TaSc2N3 (P6_3/mmc) by ML-r2SCAN meta-GGA => Im ε_inter at ħω = 2 eV 15.8
ScRuSn4 (Cmcm) by ML-r2SCAN meta-GGA => Im ε_inter at ħω = 2 eV 27.5
CaY7Zr8Ga7Ge (P-4m2) by ML-r2SCAN+rVV10 => Im ε_inter at ħω = 2 eV 19.1
NbPt2Ge (Pmma) by ML-r2SCAN meta-GGA => Im ε_inter at ħω = 2 eV 24.3